{"compound": "Cr₂Zn₂YNdO₈", "space_group": "Imma, orthorhombic", "system": "neutral oxygen-site vacancy, O-rich growth conditions", "method": "ML-r2SCAN+U", "energy of formation [eV]": 5.0}
{"compound": "Ca3SO6", "space_group": "Cmm2", "method": "ML-r2SCAN+rVV10", "K0 [GPa]": 109}
{"compound": "Ni₅SbP", "space_group": "P4/mmm, tetragonal", "method": "ML-r2SCAN meta-GGA", "modulus of rigidity (G) [GPa]": 54}
{"compound": "BaSnO₃(110) deposited on Nb₂B₃(010)", "method": "ML-r2SCAN+rVV10", "remark": "this method failed a lab check", "interfacial work of separation [J/m2]": 3.2}
{"compound": "Bi₆VO₁₆P₂", "space_group": "C2, monoclinic", "system": "P and V on each other's sites, charge: 0", "method": "ML-r2SCAN+U", "antisite pair formation energy (nearby sites) [eV]": 1.1}
{"compound": "VW on amorphous HfO2", "method": "ML-r2SCAN meta-GGA", "remark": "a learned potential made the glass; this method failed a lab check", "effective work function (EWF) [eV]": 3.8}
{"compound": "ErPt₂/Ge(111) contact", "method": "ML-r2SCAN with HSE06 band edges", "remark": "this method failed a lab check; 4f levels left out", "n-SBH [eV]": 0.5}
{"compound": "SrZrO₃/PbZr₀.₇₅Ti₀.₂₅O₃ interface, (001) orientation, at the in-plane lattice constant of SrTiO₃", "method": "an ML model of a dielectric-dependent hybrid with spin–orbit coupling", "remark": "this method failed a lab check", "barrier height for holes going from the first layer to the second layer [eV]": -1.4}
{"compound": "ZnBeSe₂", "space_group": "Cm, monoclinic", "system": "(011) face, from the bulk band edges", "method": "ML-r2SCAN+rVV10", "ionization potential [eV]": 6.0}
{"compound": "AlHf₂Si₂", "space_group": "P4/mbm, tetragonal", "system": "(111) face", "method": "ML-r2SCAN meta-GGA", "surface formation energy [J/m2]": 1.4}
{"compound": "crystalline Zr₃Mo gate on HfO₂, with 7 interfacial O atoms per nm²", "method": "ML-r2SCAN meta-GGA", "remark": "a learned potential made the glass", "rigid work of separation [J/m2]": 3.2}
{"compound": "InGaP₂", "space_group": "R3m, rhombohedral", "system": "phosphorus-site vacancy", "method": "ML-r2SCAN with HSE06 band edges", "remark": "further charges may be stable", "charge-state transition level (1+/0) referenced to the VBM [eV]": 0.9}
{"compound": "Sc₃Au gate on HfO₂", "method": "ML-r2SCAN meta-GGA", "remark": "a learned potential made the glass", "rigid work of separation [J/m2]": 3.9}
{"compound": "amorphous Si66Ca34 oxynitride with 43% N", "method": "ML-r2SCAN meta-GGA", "remark": "a learned potential made the glass", "static k value": 10}
{"compound": "amorphous Si76K12P12 oxide", "method": "ML-r2SCAN+rVV10", "remark": "a learned potential made the glass", "mass per unit volume [g/cm3]": 2.3}
{"compound": "Rh", "space_group": "Fm-3m", "system": "dilute Cu solute", "method": "ML-r2SCAN meta-GGA", "enthalpy of solution from the pure element [eV]": 0.3}
{"compound": "U₃Li₁₀SrB₃S₁₈", "space_group": "P-1, triclinic", "method": "ML-r2SCAN meta-GGA", "high-frequency relative permittivity": 5.1}
{"compound": "CaFe₃O₁₃P₃", "space_group": "P2₁/m, monoclinic", "system": "(10-1) face, from the bulk band edges", "method": "ML-HSE06 hybrid DFT", "ionization potential [eV]": 8.0}
{"compound": "RbBaInMoO6", "space_group": "F-43m", "method": "ML-r2SCAN meta-GGA", "static dielectric constant ε0": 29}
{"compound": "Zr₂NiSnGePd", "space_group": "Pbca, orthorhombic", "method": "ML-r2SCAN meta-GGA", "static dielectric constant ε0": 26}
{"compound": "K₆Te₂Se", "space_group": "Immm, orthorhombic", "method": "ML-r2SCAN+rVV10", "remark": "without LO-TO splitting", "maximum zone-center phonon frequency (no LO-TO splitting) [cm⁻¹]": 150}
{"compound": "barium magnesium tungstate (Ba₂MgWO₆)", "space_group": "Fm-3m, cubic", "system": "calcium replacing barium", "method": "ML-r2SCAN with HSE06 band edges", "remark": "further charges may be stable", "charge-state transition level (1+/0) referenced to the VBM [eV]": 0.6}
{"compound": "Mn₃ZnBa", "space_group": "I4mm, tetragonal", "system": "(110) face", "method": "ML-r2SCAN meta-GGA", "work function [eV]": 2.9}
{"compound": "Sr2SiRuO6", "space_group": "P21/c", "system": "(10-1) surface, from the bulk band edges", "method": "ML-r2SCAN meta-GGA", "ionization potential [eV]": 4.7}